* hexagonal WC (11-20)/triclinic HfZrO4 (101) [baddeleyite (-101)] interface: ML-r2SCAN+rVV10 with HSE06 band edges (remark: this method failed a lab check) electron barrier 1.48 eV
* BeCu on InGaP2(001): ML-r2SCAN with HSE06 band edges (remark: this method failed a lab check) electron barrier 0.82 eV
* intermetallic Co4Ni7Pd (space group P-3m1): ML-r2SCAN, quasi-harmonic to first order mean linear thermal expansion at 300 K by r2SCAN 11.9 10⁻⁶/K
* crystalline AlIr electrode on amorphous HfO2, interfacial oxygen 7 nm⁻²: ML-r²SCAN (remark: a learned potential made the glass) unrelaxed work of separation 3.76 J/m²